crystal; space group; case; theory; remark; (0/+) charge transition level above the VBM [eV]
Ag4(P2O6)3; C2/m, no. 12; vacancy on the P sublattice (V_P); ML-r²SCAN+rVV10 with HSE06 band edges; further charges may be stable; 0.40
K3Rb5SeI12; P6_3mc, no. 186; vacancy on the I sublattice (V_I); ML-DD-RSH-CAM; further charges may be stable; 1.92
Ag2CdSiTeSe3; Cm; Er on Ag's site; ML-r²SCAN+rVV10 with HSE06 band edges; "further charges may be stable; 4f levels left out"; 1.09
ZnS; P3m1, no. 156; S-site N (N_S); ML-HSE06; further charges may be stable; 0.21
GeSe2; Fdd2, no. 43; Se-site Sb (Sb_Se); ML-DD-RSH-CAM; further charges may be stable; 1.22
AuAlS2; P6_3/mmc, no. 194; S-site N (N_S); ML-r²SCAN+rVV10 with HSE06 band edges; further charges may be stable; 0.05
Sr2GaSiAs; P21/m; Si vacancy; ML-DD-RSH-CAM; further charges may be stable; 0.34
Ga11O15N; P1, no. 1; vacancy on the Ga sublattice (V_Ga); ML-HSE06; further charges may be stable; 1.14
RbTaO3; C2/m; N on O's site; ML-r²SCAN with HSE06 band edges; further charges may be stable; 1.57
Mg3SiO5; P4/nmm, no. 129; O self-interstitial (O_i); ML-r²SCAN with HSE06 band edges; further charges may be stable; 0.91
Zn2TeSe; P3m1, no. 156; Zn-site Al (Al_Zn); ML-r²SCAN+rVV10 with HSE06 band edges; further charges may be stable; 1.45
Y2Ho3Ag2Au3S10; C2, no. 5; S antisite on the Au site (S_Au); ML-r²SCAN+rVV10 with HSE06 band edges; "further charges may be stable; 4f levels left out"; 0.61
kesterite Cu2BeSnSe4; -; Sn-site Pr (Pr_Sn); ML-r²SCAN with HSE06 band edges; "further charges may be stable; 4f levels left out"; 0.04
MnAlSi; I4mm, no. 107; H interstitial (H_i); ML-r²SCAN with HSE06 band edges; further charges may be stable; 1.47
dolomite-type SrMg(CO3)2; -; O self-interstitial (O_i); ML-r²SCAN with HSE06 band edges; further charges may be stable; 0.76
Nb3SCl7; P3m1; S vacancy; ML-DD-RSH-CAM; further charges may be stable; 0.82
Na2Ti4O9; C2/m, no. 12; O self-interstitial (O_i); ML-r²SCAN with HSE06 band edges; further charges may be stable; 1.55
Sr3Ti2O7; I4/mmm, no. 139; vacancy on the Ti sublattice (V_Ti); ML-HSE06; further charges may be stable; 1.02
SrTaF7; P21/m; W on Ta's site; ML-HSE06; further charges may be stable; 4.52
Al2O3; R-3c, no. 167; Al-site C (C_Al); ML-r²SCAN with HSE06 band edges; further charges may be stable; 4.55
Y2O3; Pnma, no. 62; H interstitial (H_i); ML-HSE06; further charges may be stable; 3.68
SrSe; Fm-3m; Se vacancy; ML-r²SCAN with HSE06 band edges; further charges may be stable; 2.56
Al2SnO5; Pnma, no. 62; Sn self-interstitial (Sn_i); ML-DD-RSH-CAM; further charges may be stable; 5.52
TlVO3; Pnma, no. 62; vacancy on the O sublattice (v_O); ML-HSE06; further charges may be stable; 2.72
YAl7N8; Cm; C on N's site; ML-HSE06; further charges may be stable; 0.91
Ba2ZrO4; I4/mmm, no. 139; O-site H (H_O); ML-r²SCAN with HSE06 band edges; further charges may be stable; 4.27
chalcopyrite AgAlTe2; -; vacancy on the Ag sublattice (V_Ag); ML-r²SCAN with HSE06 band edges; further charges may be stable; 0.01
tetragonal In2S3; -; S-site O (O_S); ML-DD-RSH-CAM; further charges may be stable; 0.58
K2NaPaTe4; P2/m, no. 10; vacancy on the Te sublattice (V_Te); ML-DD-RSH-CAM; further charges may be stable; 1.82
Mg3ZnO4; P-43m, no. 215; O-site F (F_O); ML-HSE06; further charges may be stable; 4.31
LiBaP; P-6m2, no. 187; vacancy on the P sublattice (V_P); ML-HSE06; further charges may be stable; 1.28
WS2; R3m, no. 160; S-site N (N_S); ML-HSE06; further charges may be stable; 0.01